## SiGe–a-Zr0.9Si0.1O1.45N0.36 interface
ML-r2SCAN with hybrid band edges results
remark: a learned potential made the glass; this method failed a lab check
electron barrier: 1.21 eV

## GaN–a-Ca0.5Ta0.5O1.5N0.17 interface
ML-r2SCAN with hybrid band edges results
remark: a learned potential made the glass; this method failed a lab check
electron barrier: 1.63 eV

## amorphous AlGaO3 on monolayer MoTe2
ML-r2SCAN with hybrid band edges results
remark: a learned potential made the glass; this method failed a lab check
electron barrier: 0.38 eV

## monolayer WSe2–a-Hf2Y2O7 interface
ML-r2SCAN with hybrid band edges results
remark: a learned potential made the glass; this method failed a lab check
electron barrier: 2.30 eV

## amorphous InNbO4 on GaN
ML-r2SCAN with hybrid band edges results
remark: a learned potential made the glass; this method failed a lab check
electron barrier: 0.29 eV

## GaN–a-Ca0.8Zr0.2O1.2 interface
ML-r2SCAN with hybrid band edges results
remark: a learned potential made the glass; this method failed a lab check
electron barrier: 1.33 eV

## monolayer MoS2–a-Hf0.6Mg0.4O1.6 interface
ML-r2SCAN with hybrid band edges results
remark: a learned potential made the glass; this method failed a lab check
electron barrier: 2.90 eV

## InP–a-Tb0.7P0.3O1.1N0.47 interface
ML-r2SCAN with hybrid band edges results
remark: a learned potential made the glass; this method failed a lab check; 4f levels left out
electron barrier: 2.69 eV

## GaN–a-La0.8P0.2O1.7 interface
ML-r2SCAN with hybrid band edges results
remark: a learned potential made the glass; this method failed a lab check
electron barrier: 2.36 eV

## amorphous Ge0.6Mg0.4O1.6 on Si
ML-r2SCAN with hybrid band edges results
remark: a learned potential made the glass; this method failed a lab check
electron barrier: 0.63 eV

## amorphous Sc1O0.91N0.39 on monolayer WS2
ML-r2SCAN with hybrid band edges results
remark: a learned potential made the glass; this method failed a lab check
electron barrier: 2.02 eV

## GaN–a-Si0.8Ba0.2O1.8 interface
ML-r2SCAN with hybrid band edges results
remark: a learned potential made the glass; this method failed a lab check
electron barrier: 3.20 eV

## monolayer MoTe2–a-Al0.7Ba0.3O1.35 interface
ML-r2SCAN with hybrid band edges results
remark: a learned potential made the glass; this method failed a lab check
electron barrier: 2.53 eV

## monolayer MoTe2–a-Hf0.6Ga0.4O1.8 interface
ML-r2SCAN with hybrid band edges results
remark: a learned potential made the glass; this method failed a lab check
electron barrier: 1.17 eV

## GaAs–a-Ga0.6Zr0.4O1.7 interface
ML-r2SCAN with hybrid band edges results
remark: a learned potential made the glass; this method failed a lab check
electron barrier: 0.93 eV

## amorphous ZnTiO3 on Si
ML-r2SCAN with hybrid band edges results
remark: a learned potential made the glass; this method failed a lab check
electron barrier: 0.47 eV